crystal & space group & method & permittivity at 633 nm (ε1) \\
\hline
La2V2CoMoAu4 & P-4m2 & ML-r²SCAN & -1 \\
cubic Mn13Nb3 intermetallic & Pm-3m, #221 & ML-r²SCAN & 4 \\
orthorhombic TaMnNiPt intermetallic & Pmmm, #47 & ML-r²SCAN & 11 \\
Cd2OTe & Cmc21 & ML-r²SCAN & 9 \\
WLi & P4/mmm & ML-r²SCAN & 4 \\
LaYAs2Ga2 & P-3m1 & ML-r²SCAN & 5 \\
rhombohedral Ac5ScCu2Rh3 intermetallic & R3m, #160 & ML-r²SCAN & -2 \\
tetragonal K3GaAl8 intermetallic & I-4m2, #119 & ML-r²SCAN & 6 \\